ML-r²SCAN predicts that BaInN (110) in P4/nmm, no. 129 has an E_vac − EF of 2.79 eV.
ML-r²SCAN predicts that HfMn2Pt9 in P4/mmm, no. 123 has a ħω_p of 4.39 eV.